Estimates for ideal, clean interfaces

| Crystal | Theory | Remark | Interface separation energy [J m⁻²] |
|---|---|---|---|
| CaCl$_2$(110) covered by HoRh(110) | ML-predicted r2SCAN+rVV10 | this method failed a lab check: work of separation | 0.68 |
| Pt$_3$Ge(101) covered by Ru(10$\bar{1}$1) | ML-predicted r2SCAN+rVV10 | - | 4.54 |